These notes report only estimates from a machine-learned model of what the named methods would give, not calculations or measurements. Some random noise has been added.

The table lists the estimated r2SCAN segregation energy (energy change on moving the dopant from inside the semiconductor to its most stable interface site) for a substitutional Mg atom at the Ge(111) face beneath a layer of Ca5Si3 (relaxed from COD 1525743) (remark: an idealized interface) as -0.82 eV.
Turning to the Os/Ge(110) interface with the Al_i defect (remark: an idealized interface), the estimated r2SCAN segregation energy (dopant energy at the best interface site minus that inside the semiconductor) amounts to about -2.8 eV.
Our estimated r2SCAN estimate of the segregation energy (dopant energy at the best interface site minus that inside the semiconductor) for an extra Mo atom between lattice sites at the junction of Y and Si(111) (remark: an idealized interface) is about -1.1 eV.
The estimated r2SCAN prediction for the segregation energy of the Zr2Si (relaxed from COD 2310931)/Ge(001) interface with a substitutional Zn atom (remark: an idealized interface) is -0.67 eV.
For the B_i defect at the interface that Si(110) forms with NbGe2 (CrSi2 type) (remark: an idealized interface), the interfacial segregation energy at the estimated r2SCAN level of theory is -3.77 eV.
What does estimated r2SCAN give for the interfacial segregation energy (energy at the preferred interface site, taking the semiconductor interior as zero) of one Mo atom in an interstitial position placed at the PtGe2 (CaCl2 type)-on-Ge(111) interface (remark: an idealized interface)? -2.69 eV.
Note on an interstitial Sc atom at the buried interface of VGe2 (CrSi2 type)-covered Si(110) (remark: an idealized interface): segregation energy (negative when the best interface site is more stable than a site inside the semiconductor) with estimated r2SCAN is -2.6 eV.
Property: interfacial dopant segregation energy; system: the Cl_i defect at the junction of VGe2 and SiGe(001) (remark: an idealized interface); estimated r2SCAN value: about -3.8 eV.
Based on estimated r2SCAN, the segregation energy (negative when the best interface site is more stable than a site inside the semiconductor) for an extra Ag atom between lattice sites at the junction of Ca5Ge3 (relaxed from COD 1525750) and Si(001) (remark: an idealized interface) is estimated at -1.9 eV.
In this work, the best-site segregation energy (interface minus semiconductor interior) for the Mn_i defect at the plane of contact between Y2Au and Si(110) (remark: an idealized interface) at the estimated r2SCAN level is -1.71 eV.
For a system consisting of Pd on SiGe(110) with an extra Au atom between lattice sites at the interface (remark: an idealized interface), the estimated r2SCAN dopant segregation energy (positive if the dopant prefers the semiconductor interior to every interface site) is -3.5 eV.
